Surrogate-model predictions

## ZrSiO4 (I41/amd), Ta interstitial in charge state +3, zircon-type
estimated HSE06 results
migration enthalpy: 0.65 eV

## Au, I_Au with a neighbouring V_Au, fcc
estimated r2SCAN results
hopping barrier for long-range diffusion: 0.9 eV

## monoclinic HfO2 (P21/c), 1NN complex of an extra F atom between lattice sites with an interstitial Li atom
surrogate HSE06 results
remark: shallow levels aren't counted
E(0/-2) − E_VBM: 5.68 eV

## SiC (F-43m), interstitially diffusing Ca, q = +2, 3C
ML-estimated r2SCAN results
long-range migration barrier: 2.25 eV

## germanium, substitutional Si on the Ge site paired with substitutional Zn on the Ge site at nearest-neighbour distance
ML-predicted HSE06 results
binding energy (positive if they attract) (between neutral defects): -0.05 eV

## diamond, interstitial C directly beside substitutional Lu on the C site
estimated HSE06 results
remark: shallow levels aren't counted
depth of the +2/+1 level below the CBM: 4.28 eV

## MgO (Fm-3m), C_Mg-V_Mg pair
ML-HSE06 results
association energy for C_Mg(+2) + v_Mg(0) → C_Mg–v_Mg(+2): 1.44 eV

## low quartz (SiO2), nearest-neighbour configuration of the Sr_Si substitutional defect and the S_O substitutional defect
ML-estimated HSE06 results
remark: shallow levels aren't counted
transition level below conduction band (0/-1): 4.05 eV